ML-r²SCAN+rVV10 gives tetragonal AgLaOS (001)/cubic YF3 (110) (remark: this method failed a lab check) an ideal work of separation (W_sep) of 0.56 J m-2.

ML-r²SCAN+rVV10 predicts that tetragonal La2O2Te (101)/monoclinic GdNbO4 (110) (remark: this method failed a lab check) has an ideal work of separation (W_sep) of 1.47 J m-2.

ML-r²SCAN+rVV10 predicts that Pm-3m FeNi3(110) on F-43m ScPtSb(110) (remark: this method failed a lab check) has an ideal work of separation (W_sep) of 3.06 J m-2.

ML-r²SCAN+rVV10 gives orthorhombic P (010)/tetragonal NbGa3 (001) (remark: this method failed a lab check) an ideal work of separation (W_sep) of 1.30 J m-2.

ML-r²SCAN+rVV10 gives P6/mmm LaCu2(10-10) on C2/m Al2O3(100) (remark: this method failed a lab check) an ideal work of separation (W_sep) of 0.83 J m-2.

ML-r²SCAN+rVV10 predicts that Fm-3m LiF(100) on Pnma Sb2Se3(100) (remark: this method failed a lab check) has an ideal work of separation (W_sep) of 0.18 J m-2.

ML-r²SCAN+rVV10 predicts that tetragonal MgGeP2 (110)/tetragonal AlInAs2 (100) [zincblende (110)] (remark: this method failed a lab check) has an ideal work of separation (W_sep) of 1.58 J m-2.

ML-r²SCAN+rVV10 predicts that rhombohedral NaInSe2 (10-14)/tetragonal Ta2Ni (110) (remark: this method failed a lab check) has an ideal work of separation (W_sep) of 2.78 J m-2.

ML-r²SCAN+rVV10 predicts that tetragonal Sn (100)/cubic NbRuSb (110) (remark: this method failed a lab check) has an ideal work of separation (W_sep) of 2.00 J m-2.

ML-r²SCAN+rVV10 gives cubic Al (111)/cubic NiAl (110), coincidence cell 2 (remark: this method failed a lab check) an ideal work of separation (W_sep) of 2.56 J m-2.

ML-r²SCAN+rVV10 predicts that hexagonal Mg (0001)/orthorhombic TaVO5 (100) (remark: this method failed a lab check) has an ideal work of separation (W_sep) of 1.25 J m-2.

ML-r²SCAN+rVV10 predicts that C2/c Ta6S(001) on R3m NiS(11-20) (remark: this method failed a lab check) has an ideal work of separation (W_sep) of 4.19 J m-2.

ML-r²SCAN+rVV10 predicts that tetragonal CuGaS2 (110)/tetragonal HfO2 (001), coincidence cell 3 (remark: this method failed a lab check) has an ideal work of separation (W_sep) of 0.81 J m-2.

ML-r²SCAN+rVV10 predicts that tetragonal Ba2ZrO4 (001)/cubic PtAl (110) (remark: this method failed a lab check) has an ideal work of separation (W_sep) of 1.58 J m-2.

ML-r²SCAN+rVV10 predicts that cubic NdS (100)/cubic Si (110), coincidence cell 2 (remark: this method failed a lab check) has an ideal work of separation (W_sep) of 1.65 J m-2.

ML-r²SCAN+rVV10 gives Fd-3m Ge(100) on Fm-3m LaMg3(100) (remark: this method failed a lab check) an ideal work of separation (W_sep) of 2.22 J m-2.

ML-r²SCAN+rVV10 gives Pnma NiSi(001) on Pnma SrIn2O4(001) (remark: this method failed a lab check) an ideal work of separation (W_sep) of 2.13 J m-2.

ML-r²SCAN+rVV10 gives cubic Ti3AlN (110)/trigonal SiO2 (10-10) (remark: this method failed a lab check) an ideal work of separation (W_sep) of 3.95 J m-2.

ML-r²SCAN+rVV10 predicts that tetragonal InGaSb2 (100) [zincblende (110)]/cubic InP (100), coincidence cell 4 (remark: this method failed a lab check) has an ideal work of separation (W_sep) of 1.19 J m-2.

ML-r²SCAN+rVV10 gives cubic ZrIr3 (100)/hexagonal Pd2Si (0001), coincidence cell 3 (remark: this method failed a lab check) an ideal work of separation (W_sep) of 4.36 J m-2.

ML-r²SCAN+rVV10 gives orthorhombic ScAlN2 (100) [wurtzite (11-20)]/cubic RuAl (110), coincidence cell 2 (remark: this method failed a lab check) an ideal work of separation (W_sep) of 2.64 J m-2.

ML-r²SCAN+rVV10 predicts that cubic VTc (110)/trigonal ZrTe2 (0001) (remark: this method failed a lab check) has an ideal work of separation (W_sep) of 1.66 J m-2.

ML-r²SCAN+rVV10 predicts that tetragonal BaTe2 (100)/tetragonal WO3 (001) (remark: this method failed a lab check) has an ideal work of separation (W_sep) of 0.78 J m-2.

ML-r²SCAN+rVV10 gives orthorhombic DyCl3 (021)/tetragonal La2O2Te (102) (remark: this method failed a lab check) an ideal work of separation (W_sep) of 0.36 J m-2.

ML-r²SCAN+rVV10 gives cubic GaP (110)/hexagonal Mg (0001) (remark: this method failed a lab check) an ideal work of separation (W_sep) of 1.09 J m-2.

ML-r²SCAN+rVV10 gives P6/mmm TaB2(0001) on R-3m LiInSe2(10-14), fit 3 (remark: this method failed a lab check) an ideal work of separation (W_sep) of 2.59 J m-2.

ML-r²SCAN+rVV10 gives P63/mmc Na3Sb(10-10) on Pna21 ZnSiN2(120) (remark: this method failed a lab check) an ideal work of separation (W_sep) of 1.14 J m-2.

ML-r²SCAN+rVV10 predicts that Pm-3m Ba3SnO(111) on P-421m AgYTe2(001), fit 2 (remark: this method failed a lab check) has an ideal work of separation (W_sep) of 1.22 J m-2.

ML-r²SCAN+rVV10 predicts that cubic Au (100)/hexagonal Cr2AlC (0001) (remark: this method failed a lab check) has an ideal work of separation (W_sep) of 4.11 J m-2.

ML-r²SCAN+rVV10 gives tetragonal YSi2 (001)/cubic LaAlO3 (110) (remark: this method failed a lab check) an ideal work of separation (W_sep) of 1.15 J m-2.

ML-r²SCAN+rVV10 predicts that hexagonal Zr5Si3 (10-10)/rhombohedral Sb (0001) (remark: this method failed a lab check) has an ideal work of separation (W_sep) of 2.24 J m-2.

ML-r²SCAN+rVV10 predicts that tetragonal ZnP2 (001)/orthorhombic WTe2 (001) (remark: this method failed a lab check) has an ideal work of separation (W_sep) of 0.37 J m-2.